Values estimated by a neural network for materials that may not exist (not calculations)

ML-HSE06 run on C11H8BrP3O2 [P-1] finished: estimated min. direct gap (incl. SOC) = 4.18 eV
ML-r2SCAN+rVV10 run on monoclinic Li2Se4SrTh [P2/m] finished: estimated min. direct gap (incl. SOC) = 1.87 eV
ML-r2SCAN+rVV10 run on monoclinic Cs2I3Tl [C2/m] finished: estimated min. direct gap (incl. SOC) = 3.46 eV
ML-HSE06 run on tetragonal AgGeScTe4 [I-4] finished: estimated min. direct gap (incl. SOC) = 1.46 eV
ML-HSE06 run on orthorhombic Mg2OSe [Pnma] finished: estimated min. direct gap (incl. SOC) = 3.40 eV
ML-r2SCAN run on RbNF4 [C2/c] finished: estimated min. direct gap (incl. SOC) = 5.28 eV
ML-HSE06 run on tetragonal Dy2Ho3N15W5 [P4mm] (remark: 4f levels left out) finished: estimated min. direct gap (incl. SOC) = 1.88 eV
ML-HSE06 run on monoclinic AmNbO4 [P21/c] finished: estimated min. direct gap (incl. SOC) = 2.70 eV
ML-r2SCAN+rVV10 run on triclinic BaTe3Tl3 [P-1] finished: estimated min. direct gap (incl. SOC) = 0.81 eV
ML-HSE06 run on monoclinic Cs2O5Se2 [P21/c] finished: estimated min. direct gap (incl. SOC) = 4.98 eV
ML-GW (G0W0 from HSE06) run on shandite Co3InS2Sn finished: estimated min. direct gap (incl. SOC) = 0.73 eV
ML-r2SCAN+rVV10 run on tetragonal CsNaTe [P4/nmm] finished: estimated min. direct gap (incl. SOC) = 2.41 eV
ML-r2SCAN run on HgZnSe2 [Pmc21] finished: estimated min. direct gap (incl. SOC) = 0.37 eV
ML-HSE06 run on monoclinic At2OPt [C2/m] finished: estimated min. direct gap (incl. SOC) = 0.70 eV
ML-HSE06 run on monoclinic ClDyO4W [C2/m] (remark: 4f levels left out) finished: estimated min. direct gap (incl. SOC) = 4.78 eV
ML-r2SCAN+rVV10 run on tetragonal BrCs2IN2Sn [I4mm] finished: estimated min. direct gap (incl. SOC) = 1.93 eV
ML-HSE06 run on tetragonal CdMg3Se8Zn4 [I-42d] finished: estimated min. direct gap (incl. SOC) = 2.56 eV
ML-r2SCAN run on triclinic K3Nb2Se8Tl3 [P-1] finished: estimated min. direct gap (incl. SOC) = 2.09 eV
ML-r2SCAN+rVV10 run on monoclinic Br5Cl4Cs3Zn3 [P21/m] finished: estimated min. direct gap (incl. SOC) = 4.29 eV
ML-HSE06 run on tetragonal Br4I6Mg5N10Sc10 [I4/mmm] finished: estimated min. direct gap (incl. SOC) = 1.93 eV
ML-r2SCAN+rVV10 run on monoclinic CaIn2Se2Te2 [C2] finished: estimated min. direct gap (incl. SOC) = 1.90 eV
ML-r2SCAN run on tetragonal BaH6Ru2 [P41212] finished: estimated min. direct gap (incl. SOC) = 1.10 eV
ML-HSE06 run on monoclinic O3Sr2Te [P21/c] finished: estimated min. direct gap (incl. SOC) = 2.97 eV
ML-HSE06 run on cubic H6In2Os [Fm-3m] finished: estimated min. direct gap (incl. SOC) = 2.75 eV
ML-HSE06 run on BaPtTe2 [P4/mbm] finished: estimated min. direct gap (incl. SOC) = 0.97 eV
ML-HSE06 run on rhombohedral HfLa3LiS7 [R-3] finished: estimated min. direct gap (incl. SOC) = 2.90 eV
ML-r2SCAN+rVV10 run on monoclinic Ag4BiBr24Cs6HgSc3 [C2/m] finished: estimated min. direct gap (incl. SOC) = 1.74 eV
ML-r2SCAN+rVV10 run on rhombohedral BrGdTe [R-3c] finished: estimated min. direct gap (incl. SOC) = 1.62 eV
ML-HSE06 run on RbNaPbF6 [P-31c] finished: estimated min. direct gap (incl. SOC) = 5.97 eV
ML-r2SCAN run on orthorhombic AsCsO6U [Imma] finished: estimated min. direct gap (incl. SOC) = 1.58 eV
ML-HSE06 run on orthorhombic As6Cs3Fr2Ga9Te20 [Cmmm] finished: estimated min. direct gap (incl. SOC) = 1.27 eV
ML-r2SCAN run on Rb3Pb2F7 [I4/mmm] finished: estimated min. direct gap (incl. SOC) = 2.76 eV